Surrogate-model predictions

Within ML-predicted HSE06, the nearest-neighbour pair of O on the S sublattice and an interstitial S atom in 2H-MoS2 in P63/mmc is found to have a binding energy (positive if they attract) (Fermi level at the valence band's top) of 0.59 eV.
Within ML-predicted HSE06, magnesium on the aluminum site next to an iron atom at an interstitial site in rhombohedral LaAlO3 is found to have a binding energy in the neutral charge state of 4.12 eV.
Within ML-predicted HSE06, As at a site normally held by O paired with Se on the O sublattice at nearest-neighbour distance in wurtzite BeO in P63mc (remark: shallow levels aren't counted) is found to have a +1/0 transition level relative to the CBM (downward) of 6.34 eV.
Within ML-predicted HSE06, the Li-on-Ga substitution as a nearest neighbour of the B_Ga substitutional defect in zinc-blende GaAs is found to have a fixed-charge binding energy (q = -2) of 0.05 eV.
Within estimated HSE06, a nearest-neighbor pair of an O interstitial and Sb substituting for In in InGaZnO4 in P2/m (an ordered alloy) is found to have a binding energy in the neutral charge state of 2.15 eV.
Within surrogate HSE06, a vacancy of As next to interstitial Co in cubic AlAs is found to have a binding energy of the complex formed via v_As(+1) + Co_i(+1) → v_As–Co_i(+2) of 0.3 eV.
The B_Mg-Mg_i pair in rock-salt MgO was studied in ML-HSE06 (remark: shallow levels aren't counted), where its transition level for +1/0 relative to the VBM equals 5.54 eV.
Within surrogate HSE06, K on La's site next to Si on La's site in hexagonal La2O3 is found to have a binding energy of the neutral pair of 4.28 eV.
The P_N substitutional defect as a nearest neighbour of the Sr_Al substitutional defect in 2H-AlN was studied in surrogate HSE06, where its complex binding energy with E_F at the valence band's top equals 2.76 eV.
Within surrogate HSE06, the Hf_Cu-Y_Cu complex in Cu2O in Pn-3m is found to have a binding energy with pair and constituents neutral of 0.21 eV.
Mobile interstitial Cu, q = +2 in BN (hexagonal) was studied in surrogate r2SCAN, where its energy barrier for diffusion (excluding formation) equals 0.29 eV.
Li at a Si site paired with a vacant Si site in β-Si3N4 was studied in ML-predicted HSE06, where its binding energy of the complex formed via Li_Si(-1) + v_Si(-2) → Li_Si–v_Si(-3) equals 0.49 eV.
Te on O's site next to interstitial N in monoclinic HfO2 in P21/c was studied in estimated HSE06 (remark: shallow levels aren't counted), where its -1/-3 charge-state transition energy above the VBM equals 3.73 eV.
P on Sn's site next to a vacancy of Sn in alpha-SnO in P4/nmm was studied in estimated HSE06, where its binding energy (attraction positive) for P_Sn(+1) + v_Sn(-2) + h⁺ → P_Sn–v_Sn(0) equals 0.83 eV.
Nb replacing an Al atom next to Zn in place of one Al atom in sapphire (Al2O3) was studied in ML-predicted HSE06 (remark: shallow levels aren't counted), where its position of the +1/0 level above the VBM equals 4.24 eV.
Within ML-predicted HSE06, Pt migration by the interstitial mechanism in ZrO2 in P42/nmc (tetragonal, charge +1) is found to have a rate-limiting migration barrier of 1.79 eV.
A nearest-neighbor pair of a C interstitial and substitutional Br on the O sublattice in beta-Ga2O3 in C2/m was studied in ML-predicted HSE06 (remark: shallow levels aren't counted), where its transition level above valence band (+3/+2) equals 2.08 eV.
Substitutional Se on the O sublattice beside Al replacing a Sn atom in tetragonal rutile SnO2 was studied in surrogate HSE06, where its binding energy (positive if they attract) (Fermi level at the conduction band's bottom) equals 0.35 eV.
Se on C's site next to interstitial H in 4H-SiC in P63mc was studied in ML-estimated HSE06, where its binding energy (positive if they attract) (Se_C(+2) + H_i(-1) → Se_C–H_i(+1)) equals 1.6 eV.
One Ta atom in place of a host Zr atom adjacent to the Li_i defect in zircon, ZrSiO4 was studied in estimated HSE06, where its binding energy (positive if they attract) (Ta_Zr(-1) + Li_i(+1) → Ta_Zr–Li_i(0)) equals 1.01 eV.
The Cl_N-C_i complex in wurtzite GaN in P63mc was studied in ML-estimated HSE06, where its pair binding energy at total charge +3 equals -1.53 eV.
The Be_Ge substitutional defect as a nearest neighbour of a single Al atom replacing Ge in diamond-cubic Ge was studied in surrogate HSE06, where its energy lowering upon pairing, Al_Ge(-1) + Be_Ge(-2) + 2 h⁺ → Al_Ge–Be_Ge(-1) equals -0.23 eV.
Ni at an interstitial site paired with Ag occupying one Si site at nearest-neighbour distance in c-Si was studied in ML-HSE06, where its neutral complex dissociation energy equals 0.8 eV.
Migration of interstitial P in ZnTe in F-43m (zinc-blende, charge 0) was studied in ML-estimated r2SCAN, where its activation energy for migration equals 0.63 eV.
Interstitial F next to interstitial O in SiGe, ordered as zinc blende (the real alloy is random) was studied in ML-predicted HSE06, where its equilibrium binding energy at the valence band's top equals 0.53 eV.
Within ML-HSE06, a complex of a Mo_Ti substitution and Si in place of one Ti atom in anatase TiO2 is found to have an energy gain upon Mo_Ti(+1) + Si_Ti(0) → Mo_Ti–Si_Ti(+1) of 0.08 eV.
Ag_int(0) in Hf0.5Zr0.5O2 in hafnia's polar orthorhombic form, with Hf and Zr in alternate (001) planes was studied in estimated r2SCAN, where its kinetic barrier to long-range diffusion equals 1.19 eV.
Ge on Ca's site next to Hf on Ca's site in fluorite CaF2 was studied in surrogate HSE06, where its neutral binding energy equals 2.18 eV.
Within ML-HSE06, an extra Cu atom between lattice sites next to substitutional F on the C site in C in Fd-3m is found to have a binding energy of the +2 complex of 0.95 eV.
Sc on Zn's site next to a vacancy of O in wurtzite ZnO in P63mc was studied in surrogate HSE06, where its neutral complex dissociation energy equals -0.37 eV.
Within ML-estimated HSE06, Cl replacing a Sb atom next to Ga on the Sb site in zinc-blende GaSb (remark: shallow levels aren't counted) is found to have a 0/-1 level, VBM-referenced of 0.74 eV.
A single Zr atom replacing Ge in the first coordination shell of Li at an interstitial site in hexagonal GeO2 was studied in estimated HSE06, where its binding energy in the neutral charge state equals 0.3 eV.